Surrogate-model predictions for real and hypothetical materials (not simulated directly):

ML-HSE06 with spin-orbit coupling where it matters, over all directions run on B4GaN5 (P2_1, monoclinic), carriers: electrons finished: mean electron effective mass = 0.57 electron masses
ML-r2SCAN, without spin-orbit coupling, over all directions run on Cd2SnSiP4 (I-4) finished: mean electron effective mass = 0.158 electron masses
ML-r2SCAN meta-GGA run on GaSnSbO6 (Pnc2, orthorhombic) finished: mean electron effective mass = 0.233 electron masses
ML-r2SCAN+rVV10 run on Tl3Mn2USe6 (C2/m, monoclinic) finished: mean electron effective mass = 2.9 electron masses
ML-r2SCAN+rVV10 run on Rb3HTe (Pm-3m, cubic) finished: mean electron effective mass = 0.48 electron masses
ML-r2SCAN+rVV10 run on Rb2TaSBr5 (I4mm, tetragonal) finished: mean electron effective mass = 1.25 electron masses
ML-r2SCAN meta-GGA run on Cs2CO3 (P63/mmc) finished: mean electron effective mass = 0.59 electron masses
ML-r2SCAN meta-GGA run on ordered Sr1.5Ca0.5Si (Ibam, orthorhombic) finished: mean electron effective mass = 0.271 electron masses
ML-r2SCAN+rVV10 run on KInGe4Se6S4 (C222_1, orthorhombic) finished: mean electron effective mass = 0.65 electron masses
ML-r2SCAN+rVV10 run on cesium oxide (C2/m, monoclinic) finished: mean electron effective mass = 0.43 electron masses
ML-r2SCAN meta-GGA run on TiSnS3 (P-3, trigonal) finished: mean electron effective mass = 1.18 electron masses
ML-r2SCAN+U+rVV10 run on MnSeO2 (C2) finished: mean electron effective mass = 1.12 electron masses
ML-r2SCAN+rVV10 run on Na3NdBr6 (I-4m2, tetragonal) finished: mean electron effective mass = 3.7 electron masses
ML-r2SCAN meta-GGA run on Li2MgSnAs2 (P3m1, trigonal) finished: mean electron effective mass = 0.33 electron masses
ML-r2SCAN+rVV10 run on SrLu2S4 (Pnma) finished: mean electron effective mass = 0.50 electron masses
ML-r2SCAN meta-GGA run on Li2CaPbBr6 (R3) finished: mean electron effective mass = 1.36 electron masses